Calculated results with some random noise added

Within approximate hybrid DFT (HSE06), antisite C on the Si sublattice neighboring a P substitutional on Si (C<sub>Si</sub>–P<sub>Si</sub>) in 3C-SiC (space group F-43m) is found to have an association energy for (C<sub>Si</sub>–P<sub>Si</sub>)<sup>+1</sup> from C<sub>Si</sub><sup>0</sup> + P<sub>Si</sub><sup>+1</sup> (isolated defects minus complex) of -0.2 eV.
Within approximate hybrid DFT (HSE06), a Ge substitutional on Zr neighboring a Hf substitutional on Zr (Ge<sub>Zr</sub>–Hf<sub>Zr</sub>) in monoclinic ZrO<sub>2</sub> (space group P2<sub>1</sub>/c) is found to have an association energy for neutral pair from neutral constituents (isolated defects minus complex) of -0.23 eV.
Within approximate hybrid DFT (HSE06), Mg on Cu's site next to Mg on Cu's site in Cu2O (space group Pn-3m) (remark: the host may rearrange around Mg_Cu–Mg_Cu(0)) is found to have an association energy for (Mg<sub>Cu</sub>–Mg<sub>Cu</sub>)<sup>0</sup> from Mg<sub>Cu</sub><sup>0</sup> + Mg<sub>Cu</sub><sup>0</sup> (isolated defects minus complex) of 1.77 eV.
Within approximate hybrid DFT (HSE06), antisite As on the Ga sublattice neighboring a Mg substitutional on Ga (As<sub>Ga</sub>–Mg<sub>Ga</sub>) in cubic GaAs is found to have an E<sub>c</sub> − ε(-1/0) of 0.3 eV.
Within approximate hybrid DFT (HSE06), B on Al's site next to Ga on Al's site in wurtzite AlN (space group P63mc) is found to have an association energy for (B<sub>Al</sub>–Ga<sub>Al</sub>)<sup>+1</sup> from B<sub>Al</sub><sup>+1</sup> + Ga<sub>Al</sub><sup>0</sup> (isolated defects minus complex) of -0.11 eV.
Within approximate hybrid DFT (HSE06), a F substitutional on O neighboring interstitial H (F<sub>O</sub>–H<sub>i</sub>) in rutile GeO<sub>2</sub> (space group P4<sub>2</sub>/mnm) is found to have an association energy for neutral pair from neutral constituents (isolated defects minus complex) of -0.38 eV.
Within approximate hybrid DFT (HSE06), C on Si's site next to interstitial F in diamond cubic Si (space group Fd-3m) is found to have an ε(-1/+1) − E<sub>v</sub> of 1 eV.
Within approximate hybrid DFT (HSE06), Ga migration by the interstitial mechanism in SiGe (space group F-43m) (ordered zinc-blende, charge +1) is found to have an E<sub>m</sub> (3D) of 0.97 eV.